formula  symmetry  system  theory  remark  result
K2Ag2SrCl6  C2/m  -  ML-r²SCAN+rVV10  -  ΔE_f -1.82 eV atom⁻¹
β-Ta2N(10-10) on wurtzite-derived Zn2PN3(100)  -  -  ML-r²SCAN+rVV10 with HSE06 band edges  this method failed a lab check  n-type SBH 1.79 eV
bismuth calcium niobate (CaBi2Nb2O9)  Imm2  -  ML-DFT (r2SCAN)  -  isotopically pure average lattice thermal conductivity at 300 K (r2SCAN, BTE) 1.42 W/mK
Ba3MgSiAs16  Immm  Si vacancy  ML-hybrid DFT (HSE06)  further charges may be stable  (+/0) level relative to the valence band maximum 0.32 eV
HfSnO4  C2  -  ML-DFT (r2SCAN)  -  isotopically pure average lattice thermal conductivity at 300 K (r2SCAN, BTE) 13.0 W/mK
NiCu5SnZn  Pm  (10-1) surface  an ML model of the study of adsorption in HSE06+D4 (starting from r²SCAN's structures)  -  HSE06-D4 E_ad of C 3.13 eV
Cu3Au(111) on LaAlO3(11−20) (rhombohedral perovskite structure)  -  -  ML-r²SCAN+rVV10 with HSE06 band edges  -  n-type SBH 1.72 eV
Sr2Zn2Ge  P42/n  (102) surface  ML-DFT (r2SCAN)  -  work function Φ 2.85 eV